Machine-learning estimates, not calculations

Calculations on Sb hopping via vacancies in TiC (Fm-3m) (rock-salt, on Ti's site, paired with a vacancy of Ti) with estimated r2SCAN yield a kinetic barrier to long-range diffusion of 5.07 eV.
With surrogate HSE06, we obtain for a complex of Si at the N position and the vanadium interstitial in h-boron nitride (#194) (remark: shallow levels aren't counted) a charge-state transition level (3+/2+) under the CBM of 4.92 eV.
Calculations on the H interstitial carrying total charge -1 in GaN (P63mc) (wurtzite) with estimated HSE06 yield a migration enthalpy of 1.72 eV.
Calculations on substitutional La on the Zr site in the first coordination shell of the V_Zr defect in HfZrO4 (Pc) (an ordered alloy) with ML-estimated HSE06 yield a binding energy for La_Zr(-1) + v_Zr(0) → La_Zr–v_Zr(-1) of 0.87 eV.
Calculations on sulfur at a tungsten site paired with a hydrogen interstitial in bulk 2H-WS2 with ML-estimated HSE06 yield a binding energy (positive if they attract) (between neutral defects) of 1.51 eV.
With surrogate HSE06, we obtain for a single Fe interstitial and one Ag atom in place of a host Si atom on neighbouring sites in diamond cubic Si (Fd-3m) (remark: shallow levels aren't counted) a ε(+1/0) above the valence band maximum of 0.53 eV.
Calculations on the 1NN complex of Sn on the Al sublattice with a single Ba atom replacing Al in α-Al2O3 with ML-HSE06 yield a binding energy of the -2 complex of 0.03 eV.
Calculations on mobile interstitial Pd in charge state +3 in wurtzite ZnO with ML-predicted r2SCAN yield a migration barrier of 0.96 eV.